# ML estimates (not first-principles results)

With ML-DFT-r2SCAN, we obtain for Sr3Rh4Sn4 (I-43m) a bare plasma frequency ωpl of 2.33 eV.

With ML-DFT-r2SCAN, we obtain for Nb4WPt5 (P4/mmm) a B0 of 264 GPa.